Estimates, from a fitted model

Table. ML-estimated melting point [K].
Cd1.2Ag2.8 = 929
FeHg3Te2Cl4 = 734
Pd6Yb = 1753
Rb3MnFeF8 = 1086
K3MnCl5 [I4/mcm, #140] = 793
Zr3Co7 = 1646
AgPd2 = 1541
SiZn2 = 991